Rough figures, taken from calculations and perturbed at random

Within approximate r2SCAN, helium diffusing interstitially in fcc Cu is found to have a three-dimensional migration energy of 0.06 eV.

Titanium diffusing interstitially in bixbyite In2O3 (q=+4) was studied in approximate r2SCAN (remark: In r2SCAN a form with the displaced host atom further from the guest, or the host further rearranged, lies up to 0.2 eV below the lowest compact form), where its three-dimensional migration energy equals 1.69 eV.

Within approximate r2SCAN, Sb migration by the interstitial mechanism in Y3Al5O12 (space group Ia-3d) (garnet, charge +5) (remark: In r2SCAN a form with the displaced host atom further from the guest, or the host further rearranged, lies up to 0.6 eV below the lowest compact form) is found to have a three-dimensional migration energy of 3.05 eV.

Within approximate r2SCAN, oxygen diffusing interstitially in diamond-cubic Ge (q=0) (remark: At the highest saddle the closed shell isn't the lowest electronic state) is found to have a three-dimensional migration energy of 1.86 eV.

Silicon diffusing interstitially in rhombohedral AlLaO3 (q=0) was studied in approximate r2SCAN (remark: r2SCAN's barrier changed by -0.34 eV from the smaller supercell to the larger, so it may not be converged in the cell's size), where its three-dimensional migration energy equals 1.3 eV.

Vacancy-mediated silicon diffusion on the gallium sublattice in zinc-blende GaP (q=-2) was studied in approximate r2SCAN, where its three-dimensional migration energy equals 3.05 eV.

Within approximate r2SCAN, zirconium diffusing interstitially in 4H-SiC (q=0, unpaired electrons: 2) (remark: If the spin changes on the way, to 0 unpaired electrons, the barrier in r2SCAN could be as low as 1.45 eV; If the spin changes on the way, to 0 unpaired electrons, the barrier in HSE06 could be as low as 1.50 eV) is found to have an energy barrier for migration within the (0 0 1) plane of 2.27 eV.

Nitrogen diffusing interstitially in ordered zinc-blende Si0.5Ge0.5 (q=-1) was studied in approximate HSE06, where its three-dimensional migration energy equals 1.07 eV.

Within approximate r2SCAN, vacancy-mediated aluminum diffusion on the iridium sublattice in fcc Ir is found to have a three-dimensional migration energy of 2.35 eV.

Carbon diffusing interstitially in polar orthorhombic HfO2 (q=-2) was studied in approximate r2SCAN, where its migration barrier along [0 0 1] equals 1.02 eV.

Within approximate r2SCAN, vacancy-mediated germanium diffusion on the gallium sublattice in β-Ga2O3 (q=-2) is found to have a migration barrier along [0 1 0] of 2.35 eV.

N migration by the vacancy mechanism in Si (space group Fd-3m) (diamond-cubic, on Si's site, paired with a vacancy of Si, charge -1, unpaired electrons: 2) was studied in approximate r2SCAN, where its three-dimensional migration energy equals 2.58 eV.

Within approximate r2SCAN, Zr migration by the interstitial mechanism in GeO2 (space group P3121) (α-quartz, charge +4) is found to have a migration barrier along [0 0 1] of 1.37 eV.

Within approximate r2SCAN, zinc diffusing interstitially in hexagonal BN (q=+2) is found to have an energy barrier for migration within the (0 0 1) plane of 0.39 eV.

Vacancy-mediated oxygen diffusion on the carbon sublattice in rock-salt TaC was studied in approximate r2SCAN, where its three-dimensional migration energy equals 3.06 eV.

Palladium diffusing interstitially in hexagonal La2O3 (q=0) was studied in approximate r2SCAN, where its energy barrier for migration within the (0 0 1) plane equals 0 eV.

Zinc diffusing interstitially in corundum Al2O3 (q=+2) was studied in approximate r2SCAN, where its three-dimensional migration energy equals 2.54 eV.

Vacancy-mediated zirconium diffusion on the tungsten sublattice in bcc W was studied in approximate r2SCAN, where its three-dimensional migration energy equals 2.25 eV.

Manganese diffusing interstitially in rhombohedral YOF (q=+3, unpaired electrons: 4) was studied in approximate r2SCAN (remark: r2SCAN's barrier changed by +0.32 eV from the smaller supercell to the larger, so it may not be converged in the cell's size; In r2SCAN a form with the displaced host atom further from the guest, or the host further rearranged, lies up to 0.4 eV below the lowest compact form; In r2SCAN the search met a form with two or more host atoms on other elements' sites, 2.9 eV under the path's top; The r2SCAN search in 96 sites also met a path whose top is at only about 2.0 eV; The lowest form's or the saddle's largest moves, in the smaller cell and then in HSE06, add up to over 0.8 Å, so HSE06's value is less sure), where its energy barrier for migration within the (0 0 1) plane equals 2.51 eV.

Within approximate r2SCAN, vacancy-mediated silicon diffusion on the titanium sublattice in rock-salt TiC (remark: The C atoms round a vacancy of Ti can bond to each other in many ways, of which a search meets only some) is found to have a three-dimensional migration energy of 5.47 eV.

Within approximate r2SCAN, Cu migration by the vacancy mechanism in ZnS (space group F-43m) (zinc-blende, on Zn's site, paired with a vacancy of Zn, charge -3) (remark: The guest and the vacancy have formal charges of one sign, so they may repel, and be kept together only by the definition) is found to have a three-dimensional migration energy of 1.32 eV.

Titanium diffusing interstitially in wurtzite BeO (q=+2, unpaired electrons: 2) was studied in approximate r2SCAN, where its energy barrier for migration within the (0 0 1) plane equals 1.6 eV.

Within approximate HSE06, hafnium diffusing interstitially in wurtzite GaN (q=+4) (remark: In r2SCAN a form with the displaced host atom further from the guest, or the host further rearranged, lies up to 0.2 eV below the lowest compact form) is found to have an energy barrier for migration within the (0 0 1) plane of 1.56 eV.

Within approximate r2SCAN, nitrogen diffusing interstitially in orthorhombic NiSi is found to have a migration barrier along [1 0 0] of 0.8 eV.